Estimates from a network trained on simulations

* CrNi3P3 (space group C2/c): ML-r2SCAN+rVV10 absolute DOS spin polarization at EF 0 %